At the ML-r2SCAN+rVV10 on a learned potential's paths level, S migration by the vacancy mechanism in MgAlVS4 (Imma) (charge: -2, path: the easiest) shows a migration barrier of 0.75 eV.

According to ML-r2SCAN on a learned potential's paths, Zn migration by the interstitial mechanism in Zn3SmAlO6 (R-3c) (charge: 2, path: the easiest) has a migration barrier of 0.52 eV.

At the ML-r2SCAN on a learned potential's paths level, oxygen vacancy hopping in CaBa$_{5}$O$_{6}$ (#12) (ion charge: -2, path: the easiest) shows a migration barrier of 0.79 eV.

According to ML-r2SCAN+rVV10 on a learned potential's paths, interstitial beryllium (Be$_{\mathrm{i}}$) diffusion in Be$_{3}$Ba$_{10}$Si$_{2}$Sb$_{10}$As$_{4}$ (#2) (ion charge: 2, path: the easiest) has a migration barrier of 0.74 eV.

According to ML-r2SCAN on a learned potential's paths, sulfur vacancy hopping in Ti$_{3}$S$_{4}$ (#176) (path: the easiest) has a migration barrier of 2.11 eV.

According to ML-r2SCAN on a learned potential's paths, silicon vacancy hopping in ordered TiGe$_{0.25}$Si$_{0.75}$ (#11) (path: the easiest) has a migration barrier of 0.90 eV.

At the ML-r2SCAN on a learned potential's paths level, magnesium vacancy hopping in AlNb$_{2}$Mg$_{2}$ (#43) (path: the easiest) shows a migration barrier of 0.40 eV.

According to ML-HSE06 on a learned potential's paths, thorium vacancy hopping in Mo$_{3}$ThRb$_{2}$O$_{12}$ (#15) (ion charge: 2, path: the easiest) has a migration barrier of 2.27 eV.

According to ML-r2SCAN on a learned potential's paths, interstitial sodium (Na$_{\mathrm{i}}$) diffusion in Na$_{2}$CuCl$_{4}$O$_{12}$ (#14) (ion charge: 1, path: the easiest) has a migration barrier of 0.43 eV.

At the ML-r2SCAN on a learned potential's paths level, interstitial nickel (Ni$_{\mathrm{i}}$) diffusion in nickel antimonide (NiSb) (#194) (path: the easiest) shows a migration barrier of 0.95 eV.

According to ML-r2SCAN+rVV10 on a learned potential's paths, Ga migration by the vacancy mechanism in Ga3SbAs2 (I-4m2) (charge: 3, path: the easiest) has a migration barrier of 1.55 eV.

At the ML-r2SCAN+U on a learned potential's paths level, interstitial oxygen (O$_{\mathrm{i}}$) diffusion in Mo$_{2}$LaO$_{6}$ (#198) (path: the easiest) shows a migration barrier of 0.72 eV.

At the ML-HSE06 on a learned potential's paths level, sulfur vacancy hopping in PaSc$_{2}$Li$_{3}$S$_{6}$ (#12) (ion charge: -2, path: the easiest) shows a migration barrier of 1.63 eV.

At the ML-r2SCAN on a learned potential's paths level, oxygen vacancy hopping in strontium molybdate (SrMoO$_{4}$) (#88) (ion charge: -2, path: the easiest) shows a migration barrier of 0.70 eV.

According to ML-r2SCAN on a learned potential's paths, interstitial lead (Pb$_{\mathrm{i}}$) diffusion in Pb$_{4}$C$_{5}$ (#55) (path: the easiest) has a migration barrier of 0.39 eV.

According to ML-r2SCAN on a learned potential's paths, germanium vacancy hopping in SnIn$_{15}$AcGe$_{10}$ (#74) (path: the easiest) has a migration barrier of 1.06 eV.

According to ML-HSE06 on a learned potential's paths, tungsten vacancy hopping in WBe$_{4}$N$_{4}$ (#156) (ion charge: 1, path: the easiest) has a migration barrier of 3.42 eV.

At the ML-r2SCAN+rVV10 on a learned potential's paths level, scandium vacancy hopping in SnScAgS$_{3}$ (#63) (ion charge: 2, path: the easiest) shows a migration barrier of 1.56 eV.

At the ML-r2SCAN on a learned potential's paths level, interstitial indium (In$_{\mathrm{i}}$) diffusion in ordered Ga$_{0.875}$In$_{0.125}$P (#216) (ion charge: 3, path: the easiest) shows a migration barrier of 0.89 eV.

At the ML-r2SCAN+rVV10 on a learned potential's paths level, beryllium vacancy hopping in In$_{4}$Be$_{3}$Mg$_{2}$Te$_{11}$ (#8) (ion charge: 2, path: the easiest) shows a migration barrier of 1.35 eV.

According to ML-r2SCAN on a learned potential's paths, oxygen vacancy hopping in ZrMn$_{3}$O$_{8}$ (#136) (ion charge: -2, path: the easiest) has a migration barrier of 1.14 eV.

According to ML-HSE06 on a learned potential's paths, bismuth vacancy hopping in bismuth(III) telluride (Bi$_{2}$Te$_{3}$) (#62) (ion charge: 3, path: the easiest) has a migration barrier of 1.13 eV.

At the ML-r2SCAN on a learned potential's paths level, titanium vacancy hopping in TiSi$_{2}$N$_{4}$ (#122) (ion charge: 2, path: the easiest) shows a migration barrier of 2.16 eV.

According to ML-r2SCAN on a learned potential's paths, Sc migration by the vacancy mechanism in Sc6TeSeO14 (P-1) (charge: 3, path: the easiest) has a migration barrier of 2.17 eV.

According to ML-HSE06 on a learned potential's paths, Mg migration by the vacancy mechanism in MgSiO3 (P21/c) (charge: 2, path: the easiest) has a migration barrier of 1.25 eV.

At the ML-r2SCAN on a learned potential's paths level, interstitial nickel (Ni$_{\mathrm{i}}$) diffusion in ordered NiSb$_{0.125}$As$_{0.875}$ (#216) (ion charge: 3, path: the easiest) shows a migration barrier of 0.73 eV.

At the ML-r2SCAN on a learned potential's paths level, nitrogen vacancy hopping in TaZrN$_{2}$ (#166) (path: the easiest) shows a migration barrier of 2.56 eV.

At the ML-r2SCAN on a learned potential's paths level, Ir migration by the interstitial mechanism in Mn3Rh12Ir (P4/mmm) (path: the easiest) shows a migration barrier of 0.90 eV.

At the ML-HSE06 on a learned potential's paths level, oxygen vacancy hopping in TlLaO$_{3}$ (#62) (ion charge: -2, path: the easiest) shows a migration barrier of 0.47 eV.

According to ML-r2SCAN on a learned potential's paths, Ga migration by the vacancy mechanism in Ba3GaN3 (P21/c) (charge: 2, path: the easiest) has a migration barrier of 1.77 eV.

According to ML-r2SCAN on a learned potential's paths, oxygen vacancy hopping in yttrium oxytelluride (Y$_{2}$O$_{2}$Te) (#139) (ion charge: -2, path: the easiest) has a migration barrier of 0.94 eV.

At the ML-r2SCAN on a learned potential's paths level, interstitial sulfur (S$_{\mathrm{i}}$) diffusion in TbSO$_{5}$H (#14) (ion charge: 2, path: the easiest) shows a migration barrier of 0.81 eV.